# A fitted model's guesses for materials that may not exist (not simulated directly)

| formula | theory | remark | result |
|---|---|---|---|
| magnesium antimonide (0001) deposited on tetragonal lead titanate (100) | ML-r²SCAN+rVV10 with HSE06 band edges | - | Ev(Mg3Sb2) - Ev(PbTiO3) 2.84 eV |
| lanthanum scandate (001) deposited on aluminum arsenide (110) | ML-r²SCAN+rVV10 with HSE06 band edges | - | Ev(LaScO3) - Ev(AlAs) -2.83 eV |
| indium antimonide (100) deposited on bismuth oxyfluoride (001) | ML-r²SCAN+rVV10 with HSE06 band edges | - | Ev(InSb) - Ev(BiOF) 3.85 eV |
| BaCu2Se2(100) deposited on strontium metavanadate (001) | ML-r²SCAN+rVV10 with HSE06 band edges | - | Ev(BaCu2Se2) - Ev(SrV2O6) 3.39 eV |
| P-3m1 MgI2(0001) on C2/m Zn2V2O7(110) | ML-r²SCAN+rVV10 with HSE06 band edges | - | Ev(MgI2) - Ev(Zn2V2O7) 1.54 eV |
| XeIF7(112) deposited on germanium(110) | ML-r²SCAN+rVV10 with HSE06 band edges | - | Ev(XeIF7) - Ev(Ge) -3.11 eV |
| P4/nmm PrOBr(001) on Fm-3m PbTe(100) | ML-r²SCAN+rVV10 with HSE06 band edges | 4f levels left out | Ev(PrOBr) - Ev(PbTe) -3.07 eV |
| Cc Cu2GeS3(010) on P-3m1 Ag2BaS2(0001) | ML-r²SCAN+rVV10 with HSE06 band edges | - | Ev(Cu2GeS3) - Ev(Ag2BaS2) 0.48 eV |
| zinc telluride (110) deposited on KHoS2(10-11), lattice match 2 | ML-r²SCAN+rVV10 with HSE06 band edges | 4f levels left out | Ev(ZnTe) - Ev(KHoS2) 1.06 eV |
| lithium iodide (100) deposited on silica(100) [P4_12_12] | ML-r²SCAN+rVV10 with HSE06 band edges | - | Ev(LiI) - Ev(SiO2) 3.11 eV |
| tetragonal hafnium oxide (001) deposited on nickel oxide (100) | ML-r²SCAN+rVV10 with HSE06 band edges | - | Ev(HfO2) - Ev(NiO) -2.19 eV |
| Fm-3m Xe(110) on I-42d SiO2(100) | ML-r²SCAN+rVV10 with HSE06 band edges | - | Ev(Xe) - Ev(SiO2) 3.18 eV |
| copper gallium sulfide (110) deposited on cesium hydride (100) | ML-r²SCAN+rVV10 with HSE06 band edges | - | Ev(CuGaS2) - Ev(CsH) -0.77 eV |
| cubic carbon(110) deposited on titanium dioxide (112) [I4_1/amd] | ML-r²SCAN+rVV10 with HSE06 band edges | - | Ev(C) - Ev(TiO2) 1.72 eV |
| tetragonal zirconia(001) deposited on tungsten diselenide (0001) | ML-r²SCAN+rVV10 with HSE06 band edges | - | Ev(ZrO2) - Ev(WSe2) -3.68 eV |
| indium oxide (100) deposited on monoclinic hafnium oxide (111) | ML-r²SCAN+rVV10 with HSE06 band edges | - | Ev(In2O3) - Ev(HfO2) 0.24 eV |